# Neural-network predictions (not calculations)

As4Fr3RbTi2 (space group P2) / ML-r2SCAN and r2SCAN+rVV10 / static dielectric constant κ 12.9
C14H14O6 (space group P-1), (-111) face / ML-BEEF-vdW, on RPBE's structures / ΔE_ads of S* (DFT, BEEF-vdW) 0.32 eV
trisodium niobate (space group C2/m) / ML-r2SCAN / electronic contribution to the dielectric constant 3.29
Ba6Cd4Pd13 (space group Im-3m) / ML-r2SCAN / ΔE_f -0.54 eV atom⁻¹